Compound & Method & Free energy of solute segregation to grain boundaries [eV] \\
\hline
Rh-doped Cu at 900 K & ML-DFT-r2SCAN & -0.13 \\